# Estimates from a network trained on simulations for materials that may not exist (not first-principles results)

When O_{i} diffusion in Ni1 O6 Os2 (R3) (ion charge: -2, path: the easiest) is calculated with ML-r2SCAN on a learned potential's paths, the migration barrier is 0.87 eV.
When S_{i} diffusion in Cd3 Hg1 S12 Se2 Zn10 (P4/nmm) (path: the easiest) is calculated with ML-r2SCAN on a learned potential's paths, the migration barrier is 0.61 eV.
When Sr_{i} diffusion in Dy4 O7 Sr1 (C2/c) (ion charge: 2, path: the easiest) is calculated with ML-HSE06 on a learned potential's paths, the migration barrier is 0.85 eV.
When magnesium diffusion via vacancies in Ca15 Mg12 Sc8 (P2_1/m) (path: the easiest) is calculated with ML-r2SCAN on a learned potential's paths, the migration barrier is 0.67 eV.
We ran ML-r2SCAN on a learned potential's paths on gallium diffusion via vacancies in Ga1 La1 Li12 O17 Ti4 (Pm-3m) (ion charge: 2, path: the easiest) and found that its migration barrier is 2.54 eV.
We ran ML-HSE06 on a learned potential's paths on mercury diffusion via vacancies in Hg1 S3 Sr2 (Pnma) (ion charge: 2, path: the easiest) and found that its migration barrier is 1.30 eV.
When Ag migration by the interstitial mechanism in BaTbAgSe3 (Cmcm) (charge: 1, path: the easiest) is calculated with ML-r2SCAN+rVV10 on a learned potential's paths, the migration barrier is 0.57 eV.
When Ni_{i} diffusion in Ni1 O3 Si1 (C2/c) (ion charge: 2, path: the easiest) is calculated with ML-r2SCAN on a learned potential's paths, the migration barrier is 1.26 eV.
When Ru_{i} diffusion in Be1 Mn1 Ru2 Zr1 (P4/mmm) (path: the easiest) is calculated with ML-r2SCAN on a learned potential's paths, the migration barrier is 0.70 eV.
We ran ML-HSE06 on a learned potential's paths on K_{i} diffusion in Cu1 K1 Se4 Y2 (Cmcm) (ion charge: 1, path: the easiest) and found that its migration barrier is 0.49 eV.
When Te migration by the interstitial mechanism in Li8As2Te (Immm) (charge: 3, path: the easiest) is calculated with ML-HSE06 on a learned potential's paths, the migration barrier is 0.42 eV.
We ran ML-HSE06 on a learned potential's paths on germanium diffusion via vacancies in As2 Ge2 Mn1 O8 (P2_1/c) (ion charge: 2, path: the easiest) and found that its migration barrier is 1.74 eV.
We ran ML-r2SCAN on a learned potential's paths on N_{i} diffusion in Hf9 N12 Sc1 (C2/m) (path: the easiest) and found that its migration barrier is 1.50 eV.
We ran ML-r2SCAN on a learned potential's paths on oxygen diffusion via vacancies in Gd1 Ir1 O3 (Imma) (path: the easiest) and found that its migration barrier is 1.42 eV.
When Lu migration by the vacancy mechanism in Sr2Lu2O5 (P21/m) (charge: 2, path: the easiest) is calculated with ML-r2SCAN on a learned potential's paths, the migration barrier is 2.04 eV.
We ran ML-r2SCAN on a learned potential's paths on lanthanum diffusion via vacancies in Ga3 La2 Si1 (Fmmm) (path: the easiest) and found that its migration barrier is 2.43 eV.
We ran ML-HSE06 on a learned potential's paths on cesium diffusion via vacancies in Cs2 Nb1 O6 Ta1 (R3) (ion charge: 1, path: the easiest) and found that its migration barrier is 0.63 eV.
We ran ML-HSE06 on a learned potential's paths on Ba_{i} diffusion in Ba3 O15 Sc10 Te3 (C2/m) (ion charge: 2, path: the easiest) and found that its migration barrier is 1.34 eV.
When Ba_{i} diffusion in Ag2 Ba2 Se3 (C2/m) (ion charge: 1, path: the easiest) is calculated with ML-r2SCAN on a learned potential's paths, the migration barrier is 0.78 eV.
We ran ML-r2SCAN on a learned potential's paths on Co migration by the vacancy mechanism in Ba2LaCo12B3 (P42/mcm) (path: the easiest) and found that its migration barrier is 1.41 eV.
When Se migration by the vacancy mechanism in Sr(HSeO3)2 (P-1) (charge: 2, path: the easiest) is calculated with ML-r2SCAN+rVV10 on a learned potential's paths, the migration barrier is 1.02 eV.
We ran ML-r2SCAN+rVV10 on a learned potential's paths on Ag_{i} diffusion in Ag1 Ba1 Sc1 Se1 Te2 (Cmcm) (ion charge: 1, path: the easiest) and found that its migration barrier is 0.42 eV.
When oxygen diffusion via vacancies in Ac2 Ge1 Ni1 O6 (Fm-3m) (ion charge: -2, path: the easiest) is calculated with ML-HSE06 on a learned potential's paths, the migration barrier is 0.65 eV.
We ran ML-r2SCAN on a learned potential's paths on europium diffusion via vacancies in Cd1 Eu3 O1 (Pm-3m) (ion charge: 2, path: the easiest) and found that its migration barrier is 0.90 eV.